A fitted model's guesses for known or invented materials (not first-principles results).

Within ML-r2SCAN with HSE06 band edges, substitutional vanadium on the Mg site in magnesium zinc sulfide MgZnS₂ [Pmc2₁, No. 26] (under the most favorable growth conditions for the defect) (remark: further charges may be stable) is found to have a defect formation energy ΔH_D,q (q = +1, E_F = E_V) of -1.18 eV.